Surrogate-model predictions

Within ML-r2SCAN+rVV10, Pm-3m SrTiO3(110) on Pnma CaTiO3(001) is found to have a work of separation of 2.75 J/m².
Within ML-r2SCAN+rVV10, the Fd3̄m LaNi₂(111)/Pnma Ni₃B(010) interface is found to have a work of separation of 3.69 J/m².
the Im3̄m Fe(110)/I4₁/amd ScVO₄(100) interface was studied in ML-r2SCAN+rVV10 (remark: this method failed a lab check: work of separation), where its work of separation equals 1.43 J/m².
the I4/mmm In(110)/P6₃/mmc Mg(0001) interface was studied in ML-r2SCAN+rVV10, where its work of separation equals 1.11 J/m².